Machine-learning estimates, not calculations

According to ML-estimated HSE06, interstitial Cr with an extra N atom between lattice sites as its nearest neighbour in theta-Al2O3 has a stabilization energy of the pair in Cr_i(+2) + N_i(0) → Cr_i–N_i(+2) of 1.3 eV.